Machine-learning estimates for known or invented materials (not first-principles results).

ScAs [F-43m], (110) surface
functional: ML-DFT-r2SCAN
adsorption energy of H by r2SCAN: 0.45 eV

K<sub>2</sub>CaIn<sub>2</sub>Hg<sub>3</sub>O<sub>6</sub> [No. 122]
functional: ML-DFT-r2SCAN
predicted band gap: 1.64 eV